Machine-learning estimates, not calculations

## wurtzite GaN (#186), P_N–Ti_Ga complex
surrogate HSE06 results
remark: shallow levels aren't counted
donor ionization energy (+/0): 0.45 eV

## 4H-SiC (P63mc), interstitial F next to interstitial N
surrogate HSE06 results
remark: shallow levels aren't counted
(0/-) thermodynamic transition level below the conduction band edge: 1.13 eV